Estimated by a model fitted to DFT

compound	symmetry	system	theory	remark	result
MgO	Fm-3m	As on Mg's site next to Li on Mg's site	ML-estimated HSE06	shallow levels aren't counted	transition level below conduction band (0/-2) 1.25 eV
α-Al2O3	-	Si on O's site next to Sn on Al's site	ML-predicted HSE06	shallow levels aren't counted	CBM-referenced depth of ε(+5/+3) 6.3 eV
wurtzite GaN	P63mc	complex of a Hf_Ga substitution and a vacant nitrogen site	surrogate HSE06	shallow levels aren't counted	+1/0 transition level relative to the CBM (downward) 0.79 eV
Hf0.5Zr0.5O2 in hafnia's polar orthorhombic form, with Hf and Zr in alternate (001) planes	-	Mn_Hf-Na_Hf pair	ML-HSE06	shallow levels aren't counted	depth of the -1/-3 level below the CBM 3.88 eV
monoclinic ZrO2	-	La substituting for Zr paired with a Zn atom occupying a Zr site	surrogate HSE06	shallow levels aren't counted	ε(0/-1) measured down from the conduction band edge 4.28 eV
cubic Y2O3	-	Si occupying one Y site in the first coordination shell of the Ta_Y substitutional defect	surrogate HSE06	shallow levels aren't counted	-2/-3 level below the conduction band minimum 0.06 eV
monoclinic HfO2	P21/c	La_Hf-P_Hf pair	ML-HSE06	shallow levels aren't counted	ε(+2/+1) measured down from the conduction band edge 5.41 eV